Fe2Si2O7 (Cmme)
functional: ML-r2SCAN
remark: without LO-TO splitting
maximum zone-center phonon frequency (no LO-TO splitting): 1122 cm^-1

AlAsSb (12.5% Sb)–GaAsSb (50% Sb) heterointerface on a (110) In0.75Al0.25P substrate
functional: ML-HSE06 with spin–orbit coupling
remark: this method failed a lab check
conduction band discontinuity ΔEc (positive if higher in the second layer): -0.08 eV

Zr31RuN32 (I4_1/amd)
functional: ML-PBEsol
compression modulus: 269 GPa

BiAgF4 (Pm)
functional: ML-r2SCAN
effective mass of holes: 10.4 m_e